Within ML-r²SCAN+rVV10 with HSE06 band edges, the aluminum niobate (001) (C2/m)/silica(001) (P4_12_12) heterojunction is found to have a hole barrier from AlNbO4 into SiO2 of 0.34 eV.

the CsHgF3(100) (Pm-3m)/copper germanium sulfide (010) (Cc) heterojunction was studied in ML-r²SCAN+rVV10 with HSE06 band edges, where its hole barrier from CsHgF3 into Cu2GeS3 equals -1.32 eV.

the potassium magnesium hydride (110) (Pm-3m)/calcium stannate (10-14) (R-3) heterojunction was studied in ML-r²SCAN+rVV10 with HSE06 band edges, where its hole barrier from KMgH3 into CaSnO3 equals 1.48 eV.

the lead chlorofluoride (001) (P4/nmm)/Bi2GeO5(110) (Cmc2_1) heterojunction, fit 2 was studied in ML-r²SCAN+rVV10 with HSE06 band edges, where its hole barrier from PbClF into Bi2GeO5 equals -1.33 eV.

Within ML-r²SCAN+rVV10 with HSE06 band edges, R-3m RbLuSe2(10-14) on I41/amd ZrSiO4(110) is found to have a hole barrier from RbLuSe2 into ZrSiO4 of 4.06 eV.

Within ML-r²SCAN+rVV10 with HSE06 band edges, the yttrium oxyfluoride (0001) (R-3m)/silicon(100) (Fd-3m) heterojunction is found to have a hole barrier from YOF into Si of -3.59 eV.

Within ML-r²SCAN+rVV10 with HSE06 band edges, I4/mmm Ba4Sb2O(101) on Fm-3m BaO(100) is found to have a hole barrier from Ba4Sb2O into BaO of 2.19 eV.

Within ML-r²SCAN+rVV10 with HSE06 band edges, I4/mmm Ca4Sb2O(001) on P-3m1 ZrSe2(0001), fit 2 is found to have a hole barrier from Ca4Sb2O into ZrSe2 of 0.77 eV.

the magnesium germanium arsenide (001) (I-42d)/tin dioxide (100) (P4_2/mnm) heterojunction, fit 2 was studied in ML-r²SCAN+rVV10 with HSE06 band edges, where its hole barrier from MgGeAs2 into SnO2 equals 2.99 eV.

the zinc antimonate (100) (P4_2/mnm)/hafnium oxide (001) (P4_2/nmc) heterojunction was studied in ML-r²SCAN+rVV10 with HSE06 band edges, where its hole barrier from ZnSb2O6 into HfO2 equals -0.13 eV.

Within ML-r²SCAN+rVV10 with HSE06 band edges, the lanthanum aluminate (01-12) (R-3c)/calcium oxide (100) (Fm-3m) heterojunction is found to have a hole barrier from LaAlO3 into CaO of 0.14 eV.

the strontium hafnate (010) (Pnma)/silicon(100) (Fd-3m) heterojunction, fit 2 was studied in ML-r²SCAN+rVV10 with HSE06 band edges, where its hole barrier from SrHfO3 into Si equals -3.61 eV.